# Learned estimates of DFT results for known or invented materials (not first-principles results)

| Crystal | Symmetry | Case | Functional | Remark | Result |
|---|---|---|---|---|---|
| Y2TiSnO6 | Ima2 | - | ML-r²SCAN+rVV10 | - | G 56 GPa |
| amorphous Ta17Ga5Ag78 | - | - | ML-r²SCAN+rVV10 | a learned potential made the glass | energy of formation 0.21 eV/atom |
| Ga2PdY3Sb3 | P-62m, hexagonal | - | ML-r2SCAN meta-GGA | - | ωp 2.82 eV |
| Pd3Sn2Ca5Sr10 | P4/mbm, tetragonal | - | ML-r²SCAN+rVV10 | - | ωp 1.55 eV |
| glassy Si0.43Y0.37B0.2O1.044N0.447 | - | - | ML-r²SCAN+rVV10 | a learned potential made the glass | density 3.68 g/cm^3 |
| ordered Cd0.5Zn1.5As2Se7 | P21, monoclinic | neutral V_Se defect, μ_Se at the Se-rich limit | ML-r2SCAN meta-GGA | - | formation enthalpy 0.77 eV |
| Ca18CdPoOs3I31 | P-1, triclinic | (001) surface plane, from the bulk band edges | ML-r²SCAN+rVV10 | - | ionization potential (IP) 4.86 eV |
| TiGe | Cmcm | - | ML-r2SCAN meta-GGA | - | bulk resistivity at room temperature 33.0 μΩ·cm |
| crystalline NbAlN2 on amorphous HfSiO4 | - | - | ML-r2SCAN meta-GGA | a learned potential made the glass; this method failed a lab check | EWF 4.27 eV |
| Mg (0001)–BiOCl monolayer interface | - | - | ML-r²SCAN+rVV10 | - | unrelaxed separation energy per unit area 0.33 J/m2 |
| Sc5Si3/Si (001) | - | - | ML-r²SCAN with HSE06 band edges | this method failed a lab check | electron barrier height 0.16 eV |
| Mg2CaN2 | P-3m1, trigonal | Co_Mg defect | ML-HSE06 hybrid DFT | further charges may be stable | (0/-) level relative to the valence band maximum 2.57 eV |
| Hg4MnHf8Te12 | P1, triclinic | (001) surface plane | ML-r2SCAN meta-GGA | - | vacuum work function 4.30 eV |
| Pt5Ga3 on Ga2AsP(001) | - | - | ML-r2SCAN meta-GGA | - | interfacial energy 0.59 J/m2 |
| Pb3CdHg4O14 | C2 | neutral O vacancy, O-rich | ML-r2SCAN meta-GGA | - | formation enthalpy -0.05 eV |
| a-SiO2/(Ho,Gd)Ox/a-HfO2 (Ho:Gd = 75:25 in the interlayer) | - | - | ML-r2SCAN meta-GGA | a learned potential made the glass; this method failed a lab check; the HfO2 is largely crystalline | threshold voltage shift ΔVth -0.367 V |
| Al2CaS4 | Cccm, orthorhombic | (110) surface plane | ML-r²SCAN+rVV10 | - | ionization potential (IP) 6.60 eV |
| Ti4Bi8O21 | C2, monoclinic | - | ML-r²SCAN+rVV10 | - | estimated band-gap energy 1.85 eV |
| AlCa3P3 | Pnma, orthorhombic | Co_Al defect | ML-HSE06 hybrid DFT | further charges may be stable | (0/-) level relative to the valence band maximum 0.26 eV |
| Pt (001) on YF3 (001) (β-YF3 type) | - | - | ML-r²SCAN+rVV10 with HSE06 band edges | - | electron barrier height 5.38 eV |
| Al2Gd2CeN5 | I222, orthorhombic | - | ML-HSE06 hybrid DFT | - | estimated band-gap energy 1.23 eV |
| Hf2BN | Cmcm | - | ML-r2SCAN meta-GGA | without LO-TO splitting | top zone-centre optical mode 700 1/cm |
| Eu2Pt2Ag | Immm | (110) surface | ML-r²SCAN+rVV10 | - | vacuum work function 3.17 eV |
| CuAu (101) on Ta2O5 (111) (B-type pentoxide type) | - | - | ML-r²SCAN+rVV10 | this method failed a lab check | ideal work of separation (W_sep) 0.74 J/m2 |